A machine-learned model estimated all of the following values to approximate the stated functional; they are not calculations or measurements. Some random noise has been added.

For an overlayer of Ag(111) on Pd<sub>2</sub>Si(10-11) with 7.0e14 manganese atoms per square centimetre at the buried interface (remark: this method has passed no lab check, and failed one on pairs that react), the ML-estimated r2SCAN+rVV10 impurity-modified work of separation is 2.3 J/m2.
System: Al(111) deposited over 6.3 atoms/nm² of oxygen on tetragonal zirconia-structured HfO<sub>2</sub>(001) (remark: this method failed a lab check: a work of adhesion's change between two substrates); functional: ML-estimated r2SCAN+rVV10; relaxed work of separation: about 1.6 J/m2.
In the ML-estimated DFT (r2SCAN) description of a layer of CuAu(101) on a substrate of LaAlO<sub>3</sub>(10-10) with oxygen at 5.0 atoms per nm² sandwiched between them (remark: not checked against measurements), the relaxed interfacial work of separation is 1.05 J/m2.
If you need the work of separation (relaxed separated slabs minus the joined interface, per unit area, with the impurity on its preferred side) for an interface holding 3.5e14 atoms/cm² of fluorine between Al(111) and AlF<sub>3</sub>(01-12) (remark: not checked against measurements), ML-estimated DFT (r2SCAN) gives 1.2 J/m2.
The short answer is that the ML-estimated DFT (r2SCAN) relaxed work of adhesion for the NiAl(110)/WSi-terminated W<sub>5</sub>Si<sub>3</sub>(110) interface after the addition of manganese at an areal density of 8.2 nm^-2 (remark: not checked against measurements) is about 3.14 J/m2.
For the Rh(111)-on-SrHfO<sub>3</sub>(001) interface carrying 0.60 ML of nitrogen (remark: this method failed a lab check: a work of adhesion's change between two substrates), ML-estimated r2SCAN+rVV10 gives the interfacial work of separation as 0.79 J/m2.
With exchange and correlation described by ML-estimated r2SCAN+rVV10, the relaxed work of separation for CuZn(110) in contact with MgO(110) across an interface containing 9.4 atoms of nitrogen per square nanometre (remark: this method failed a lab check: a work of adhesion's change between two substrates) is 1.0 J/m2.
Here the relaxed work of separation (cost per unit area of detaching the film, with the impurity on the more favourable face) for polar orthorhombic hafnia-structured HfO<sub>2</sub>(210) coated with W(110), with 7.9 hydrogen atoms per square nanometre at the boundary (remark: this method failed a lab check: a work of adhesion's change between two substrates) is given by ML-estimated r2SCAN+rVV10 as about 1.3 J/m2.
